According to ML-PBEsol, SrLa2Ni in No. 187 has a bulk resistivity at room temperature of 97 μΩ·cm.
At the ML-PBEsol level, Zr2B2C in No. 166 shows a bulk resistivity at room temperature of 6.9 μΩ·cm.
At the ML-PBEsol level, GdAlIn in P-62m shows a bulk resistivity at room temperature of 48 μΩ·cm.
At the ML-PBEsol level, RuIn3Be16Al4 in No. 215 shows a bulk resistivity at room temperature of 18.6 μΩ·cm.
According to ML-PBEsol, Mn12NbV3Zn6W2 in No. 47 has a bulk resistivity at room temperature of 66 μΩ·cm.
According to ML-r2SCAN, Y3Sn in Pmmn has a bulk resistivity at room temperature of 85 μΩ·cm.
At the ML-r2SCAN level, Hf2BiSiTe2 in No. 115 shows a bulk resistivity at room temperature of 19.9 μΩ·cm.
At the ML-PBEsol level, Y16Al3Ga7Ni7Ge37 in No. 195 shows a bulk resistivity at room temperature of 90 μΩ·cm.
At the ML-r2SCAN level, Zr2InC in P63/mmc shows a bulk resistivity at room temperature of 14.7 μΩ·cm.
According to ML-PBEsol+SOC, NbRhZn2 in No. 59 has a bulk resistivity at room temperature of 39.8 μΩ·cm.
According to ML-PBEsol+SOC, MoIn in No. 51 has a bulk resistivity at room temperature of 31.1 μΩ·cm.
According to ML-r2SCAN, LaGa2Cu6Ni26Ru in Cmc21 has a bulk resistivity at room temperature of 21.7 μΩ·cm.
At the ML-PBEsol level, HfZr5In2N6 in No. 216 shows a bulk resistivity at room temperature of 40.8 μΩ·cm.
According to ML-r2SCAN, Y2HfC3 in No. 71 has a bulk resistivity at room temperature of 33.3 μΩ·cm.
At the ML-r2SCAN level, Sr2CuN in No. 63 shows a bulk resistivity at room temperature of 64 μΩ·cm.
According to ML-r2SCAN, TiV3Mg2C2 in No. 156 has a bulk resistivity at room temperature of 40.0 μΩ·cm.